Rough figures, taken from calculations and perturbed at random

α-quartz SiO2, As on Si's site next to a vacancy of Si
functional: approximate HSE06
remark: As_Si–v_Si(+1) may not be converged
transition level for +1/0 relative to the VBM: 2.61 eV